Crystal  Symmetry  Case  Theory  Remark  Result
Ba1 Fe1 O5 V1  Pbca, no. 61  -  ML-r²SCAN+U  -  compression modulus 66 GPa
Cd1 Cu2 S3 Se1 Si1  Cm, no. 8  vacant silicon site (VSi), in the growth that favours it most  ML-r²SCAN with HSE06 band edges  further charges may be stable  formation energy with the Fermi level at midgap 3.65 eV
In0.3125Al0.6875As/AlAs0.125Sb0.875 on In0.5625Al0.4375P(001)  -  -  ML-HSE06 + spin-orbit coupling  this method failed a lab check  valence-band edge of In0.3125Al0.6875As above that of AlAs0.125Sb0.875 -0.87 eV
amorphous Al54B41Mg5 oxide  -  -  ML-r²SCAN with HSE06's shift  a learned potential made the glass; this method failed a lab check  estimated Tauc gap 6.45 eV